Properties predicted by machine learning for known or invented materials (not first-principles results):

[ML-r2SCAN+U and HSE06] ZnMn₂GeO₆ (R3, #146): high-frequency dielectric constant = 5.9
[ML-HSE] NaCa₃Er₃GeAu₃S₁₁ (P1̄, #2): high-frequency dielectric constant = 6.0
[ML-r²SCAN] RbDyHgTe₃ (Cmcm, #63): high-frequency dielectric constant = 7.0
[ML-HSE] Mg₄In₆O₁₂S (I4̄3m, #217): high-frequency dielectric constant = 3.5